Within ML-HSE06 hybrid DFT, the (110) face of Ba1 Pt1 Te2 [P4/mbm] (from the bulk band edges) is found to have an ionization potential of 3.5 eV.
The (001) face of Ni3 Rh1 Te8 [Pmma] was studied in an ML model of the study of adsorption in HSE06+D4 (starting from r2SCAN's structures), where its adsorption energy of O by HSE06+D4 equals 2.0 eV.
Ag5 Ba2 S6 Y1 [C2/m] was studied in ML-r2SCAN meta-GGA, where its hole mass equals 1.0 m_e.
Er2 Ni3 Si5 [Ibam] was studied in ML-r2SCAN meta-GGA, where its shear modulus equals 82 GPa.
Within ML-r2SCAN meta-GGA, H9 La3 Sc1 [Pmn2<sub>1</sub>] is found to have a shear modulus of 41 GPa.
The (010) face of stronalsite (Na<sub>2</sub>SrAl<sub>4</sub>Si<sub>4</sub>O<sub>16</sub>) (from the bulk band edges) was studied in ML-HSE06 hybrid DFT, where its ionization potential equals 8.6 eV.
Within ML-r2SCAN meta-GGA, O12 Pa2 Sr4 W1 [R3m] (remark: without LO-TO splitting) is found to have a top optical phonon of 840 cm⁻¹.
Within ML-r2SCAN meta-GGA, the (301) face of Mg1 O3 Ti1 [I4/mcm] (from the bulk band edges) is found to have an ionization potential of 6.9 eV.
Within ML-r2SCAN meta-GGA, Cu6 Mn1 Pd1 [P-6m2] is found to have a resistivity at 300 K of 7 μΩ cm.
Ba3 O12 Sc2 Si3 [Ia-3d] was studied in ML-HSE06 hybrid DFT, where its electronic permittivity equals 3.3.
amorphous Si<sub>0.69</sub>Y<sub>0.31</sub>O<sub>x</sub>N<sub>y</sub> (N/(N+O) = 0.4) was studied in ML-r2SCAN meta-GGA (remark: a learned potential made the glass), where its formation energy equals -2.4 eV/atom.
O7 Pb2 Ta2 [Fd-3m] was studied in ML-r2SCAN+rVV10, where its predicted band gap equals 1.8 eV.